Estimates from a network trained on simulations:

- tantalum pentoxide (C2/c), W_Ta center: ML-r2SCAN with HSE06 band edges (remark: further charges may be stable) transition level above valence band (0/-1) 4.05 eV